compound, symmetry, theory, static dielectric constant
triclinic KGeSb2Se6, No. 2, ML-r2SCAN and r2SCAN+rVV10, 21.5
α-NdB3O6, -, ML-r2SCAN meta-GGA, 8.5
monoclinic Na3SiTe3, No. 12, ML-r2SCAN and r2SCAN+rVV10, 10.4
rhombohedral ordered Rb3Al0.5Ga0.5O3, No. 148, ML-r2SCAN0, 7.7
rhombohedral As2OSF2, No. 166, ML-r2SCAN meta-GGA, 7.8
orthorhombic Ga2S5, No. 36, ML-r2SCAN and r2SCAN+rVV10, 10.2
orthorhombic DyCrO3, No. 62, ML-r2SCAN+U and HSE06, 15.4
orthorhombic GdLuO3, No. 62, ML-r2SCAN and HSE06, 31.0
La2Y3Al5N10, Pmc21, ML-r2SCAN meta-GGA, 21.8
triclinic Ba4Pt3O9, No. 1, ML-r2SCAN0, 15.4
Y6IrO12, R-3, ML-PBEsol+U, 20.6
orthorhombic AgScHfS4, No. 74, ML-r2SCAN and r2SCAN+rVV10, 19.7
Sr2Mn3NbIr3O18, P-31c, ML-r2SCAN+U and HSE06, 19.2
triclinic (TeO2)2(C2O4)(OH)2·2H2O, No. 2, ML-r2SCAN and r2SCAN+rVV10, 8.8
Ba3Sb2O5P2, Cmc21, ML-r2SCANh, 16.3